Note: every value here is a machine-learned estimate of the named method's result; none was calculated or measured. Some random noise has been added.

ML-HSE06 predicts the neutral-pair binding energy (positive when the pair is more stable than its separate neutral parts) for P at a site normally held by Si adjacent to Fe at a site normally held by Si in SiGe (F-43m) to be about 1.9 eV.
Result for Nb5Si3 (relaxed from COD 1528784) on Ge(111) with Zn at an interstitial site at the interface (remark: an idealized interface), ML-r2SCAN level, segregation energy: about -1.7 eV.
ML-r2SCAN | Al(111) deposited over 11.4 atoms/nm² of C on V-ended VB2(0001) (aluminium diboride structure) (remark: not checked against measurements) | relaxed work of separation | 4.32 J/m²
Turning to substitutional In sitting between the Sc3Si5 film and the SiGe(110) surface (remark: an idealized interface), the ML-r2SCAN interfacial segregation energy (energy at the preferred interface site, taking the semiconductor interior as zero) amounts to -0.8 eV.
Result for the Cr(110)/SrF2(111) (fluorite structure) stack with F at an areal density of 13.0 nm^-2 between the layers (remark: not checked against measurements), ML-r2SCAN level, interfacial work of separation: 0.3 J/m².
[ML-HSE06] The pair dissociation energy (energy needed to split the neutral pair into isolated neutral defects) for substitutional C on the Se site paired with one Mg atom in place of a host W atom at nearest-neighbour distance in monolayer WSe2 is 1.2 eV.
Within ML-r2SCAN+rVV10, the interfacial work of separation (both surfaces relaxed, impurity retained by the one that binds it more strongly) for CuAu(101) bonded to WO3(001) (monoclinic tungsten trioxide structure) with 12.0 F atoms per square nanometre in between (remark: this method failed a lab check: a work of adhesion's change between two substrates) comes to 0.8 J/m².
Within the ML-r2SCAN approximation, the dopant segregation energy (best interface site relative to the semiconductor interior, negative if the interface is preferred) for Te at a site normally held by Si located at the SiGe(110)/Gd3Si5 boundary (remark: an idealized interface) takes the value about -3.2 eV.
For a film of Ni(111) on Si3N4(0001) (β-silicon nitride structure) with S at 10.0 atoms per nm² at the interface (remark: not checked against measurements), we find the ML-r2SCAN film-substrate work of separation (including relaxation, with the impurity remaining on the surface where it is more stable) to be 0.07 J/m².
We consider an interstitial Cr atom immediately neighbouring Ti at a site normally held by Si in 3C-SiC, for which the ML-HSE06 neutral binding energy (referenced to the two isolated neutral defects, positive if pairing is favoured) is 0.9 eV.
